Within ML-r2SCAN+rVV10 and r2SCAN, Rb5Te3 (I4/m) is found to have a strongest infrared line's intensity of 150 km/mol.

natisite-type Li<sub>2</sub>TiGeO<sub>5</sub> was studied in ML-r2SCAN, where its strongest infrared line's intensity equals 2227 km/mol.

AlInCu<sub>2</sub>Hg<sub>4</sub>Te<sub>8</sub> (#121) was studied in ML-r2SCAN and PBEsol+U, where its strongest infrared line's intensity equals 669 km/mol.

SnC<sub>10</sub>N<sub>2</sub>H<sub>8</sub>Br<sub>2</sub> (#65) was studied in ML-r2SCAN+rVV10 and r2SCAN, where its strongest infrared line's intensity equals 311 km/mol.

potassium magnesium phosphate (#173) was studied in ML-r2SCAN, where its strongest infrared line's intensity equals 1376 km/mol.

Na6Ag3SnAs3S18 (C2) was studied in ML-r2SCAN, where its strongest infrared line's intensity equals 773 km/mol.

Within ML-r2SCAN+U and HSE06, CoCr(PO<sub>4</sub>)<sub>2</sub> (#11) is found to have a strongest infrared line's intensity of 2203 km/mol.

Within ML-r2SCAN, CaHfGe<sub>2</sub>O<sub>7</sub> (#5) is found to have a strongest infrared line's intensity of 1611 km/mol.

Within ML-r2SCAN+rVV10 and r2SCAN, Ba<sub>3</sub>MnUS<sub>6</sub> (#167) is found to have a strongest infrared line's intensity of 1790 km/mol.

Ca<sub>2</sub>MgMoO<sub>6</sub> (#12) was studied in ML-r2SCAN and HSE06, where its strongest infrared line's intensity equals 1604 km/mol.

La3YSi4O14 (P1) was studied in ML-r2SCAN, where its strongest infrared line's intensity equals 1807 km/mol.

Within ML-r2SCAN and HSE06, Cu[Fe(OH)<sub>4</sub>]Cl (#85) is found to have a strongest infrared line's intensity of 3358 km/mol.

Within ML-r2SCAN+rVV10 and r2SCAN, ScYS<sub>3</sub> (#62) is found to have a strongest infrared line's intensity of 652 km/mol.

La5Cr2Fe5B4O24 (R32) was studied in ML-r2SCAN+U and HSE06, where its strongest infrared line's intensity equals 6573 km/mol.

Within ML-r2SCAN, NaLiCu2O4 (Cm) is found to have a strongest infrared line's intensity of 1027 km/mol.

Within ML-r2SCAN, Ba3PbAs2O9 (P-1) is found to have a strongest infrared line's intensity of 1259 km/mol.

Within ML-r2SCAN, La<sub>2</sub>AgAlSe<sub>5</sub> (#36) is found to have a strongest infrared line's intensity of 508 km/mol.

Within ML-r2SCAN, LaTm<sub>3</sub>S<sub>6</sub> (#11) is found to have a strongest infrared line's intensity of 1218 km/mol.

Within ML-r2SCAN+rVV10 and r2SCAN, Cs<sub>2</sub>TiSe<sub>3</sub> (#63) is found to have a strongest infrared line's intensity of 679 km/mol.

Nd<sub>4</sub>Sm<sub>2</sub>S<sub>6</sub>O<sub>3</sub> (#26) was studied in ML-r2SCAN, where its strongest infrared line's intensity equals 1877 km/mol.

Within ML-r2SCAN+U and HSE06, MgP<sub>2</sub>O<sub>4</sub> (#8) is found to have a strongest infrared line's intensity of 1044 km/mol.

Mn<sub>4</sub>Si<sub>7</sub> (#116) was studied in ML-r2SCAN and PBEsol+U, where its strongest infrared line's intensity equals 5264 km/mol.

Within ML-r2SCAN, CaZn(SO4)2 (P-3) is found to have a strongest infrared line's intensity of 3841 km/mol.

Within ML-r2SCAN+rVV10 and r2SCAN, indium monosulfide (#187) is found to have a strongest infrared line's intensity of 467 km/mol.

Within ML-r2SCAN and HSE06, CdRuTeO<sub>6</sub> (#163) is found to have a strongest infrared line's intensity of 3241 km/mol.

Within ML-r2SCAN, Cd<sub>2</sub>TaN<sub>3</sub> (#36) is found to have a strongest infrared line's intensity of 1885 km/mol.

Zn<sub>3</sub>TeS<sub>2</sub> (#9) was studied in ML-r2SCAN+rVV10 and r2SCAN, where its strongest infrared line's intensity equals 330 km/mol.

LiCrTiS<sub>4</sub> (#8) was studied in ML-r2SCAN and PBEsol+U, where its strongest infrared line's intensity equals 1392 km/mol.

Within ML-r2SCAN, ZrGe<sub>2</sub>O<sub>6</sub> (#162) is found to have a strongest infrared line's intensity of 3858 km/mol.

Cs<sub>4</sub>OCl<sub>2</sub> (#139) was studied in ML-r2SCAN+rVV10 and r2SCAN, where its strongest infrared line's intensity equals 713 km/mol.

TlYTe<sub>2</sub> (#8) was studied in ML-r2SCAN+rVV10 and r2SCAN, where its strongest infrared line's intensity equals 290 km/mol.

CaY2O4 (Pnma) was studied in ML-r2SCAN and HSE06, where its strongest infrared line's intensity equals 1553 km/mol.